Properties predicted by machine learning for possibly hypothetical materials:

We ran ML-r2SCAN+rVV10 on CaGeN2(001) (I-42d) on a Cu(100) (Fm-3m) substrate, coincidence cell 4 (remark: this method failed a lab check) and found that its work of interfacial separation is 2.31 J m⁻². We ran ML-r²SCAN on GaGeAsSe in R3m (temperature: 300) and found that its lattice contribution to the thermal conductivity at 300 K (directional average, single isotope per element, r2SCAN + BTE) is 19.9 W/(m·K).